1. TbMg2 Laves phase(0001) surface: ML-GGA-PBEsol surface formation energy 1.0 J/m2
2. Ca3SSi2O9(10-1) surface (space group P21/c): ML-r²SCAN surface formation energy 0.7 J/m2
3. Zr11Al4(11-1) surface (space group P2/m): ML-r²SCAN surface formation energy 1.9 J/m2
4. Hf2PdP2 (space group P63/mmc), (10-10) surface: ML-r²SCAN surface formation energy 1.4 J/m2
5. BaCrSeO6(100) surface (space group C2): ML-r²SCAN surface formation energy 0.7 J/m2
6. Y2CuRu3(0001) surface (space group R-3m): ML-r²SCAN surface formation energy 1.8 J/m2
7. TiNb3Mn8(310) surface (space group Cm): ML-r²SCAN surface formation energy 2.3 J/m2
8. ThH2Se(010) surface (space group Pmmn): ML-r²SCAN surface formation energy 0.6 J/m2